compound	symmetry	system	functional	remark	result
Ca2O12PRe2Tl(010)	C2/c	-	ML-DFT-r2SCAN	-	valence band maximum below the vacuum level 6.94 eV
Bi4RhSe3(201)	Cmmm	-	ML-DFT-r2SCAN	-	surface energy γ 0.26 J m⁻²
Pt6VZn	P4/mmm	-	ML-DFT-r2SCAN	-	estimated band gap Eg 0.00 eV
fcc Ni	-	Sn in dilute solid solution	ML-DFT-r2SCAN	-	solution energy E_sol (elemental solute reference) 0.05 eV
CaGaSr2(100)	P4/mmm	-	ML-DFT-r2SCAN	-	work function 2.73 eV
BaO6Sb2	P-31m	O-site B (B_O), in the growth that favours it most	ML-r²SCAN with HSE06 band edges	further charges may be stable	energy of defect formation with the Fermi level at the gap centre 4.15 eV
Ag(111) in contact with LiGaO2(010) (β-NaFeO2 structure)	-	-	ML-r²SCAN+rVV10 with HSE06 band edges	-	ΦBn 1.92 eV
C5H6SI2O6	P21/c	-	ML-r²SCAN+U+rVV10	-	mh 4.9 m_e
monolayer PbI2 on Nb(110)	-	-	ML-r²SCAN+rVV10 with HSE06 band edges	this method failed a lab check	ΦBn 1.08 eV
Ca3Cr2MoS9(11-20)	P63/mmc	-	ML-DFT-r2SCAN	-	hydrogen adsorption energy calculated with the r²SCAN functional -0.20 eV
Fe3Li2Na3O25Se6W2	Pm	-	ML-DFT-HSE06	-	estimated band gap Eg 3.11 eV
largely disordered LaPt on amorphous HfO2 with 2 O/nm² between them	-	-	ML-DFT-r2SCAN	a learned potential made the glass	unrelaxed work of adhesion 3.42 J m⁻²
non-crystalline titanium zinc oxide (Ti0.65Zn0.35O1.65)	-	-	ML-DFT-r2SCAN	a learned potential made the glass	static relative permittivity 26.0
non-crystalline Te-Ge-Ga-Sb (17 at.% Ge, 7 at.% Ga and 5 at.% Sb, balance Te)	-	-	ML-DFT-r2SCAN	a learned potential made the glass	static relative permittivity 28.8
LaN3Sc2	P-3m1	N-site C (C_N), in the growth that favours it most	ML-r²SCAN with HSE06 band edges	further charges may be stable	energy of defect formation with the Fermi level at the gap centre 1.25 eV
body-centered cubic Nb	-	Ge in dilute solid solution	ML-DFT-r2SCAN	-	solution energy E_sol (elemental solute reference) -1.02 eV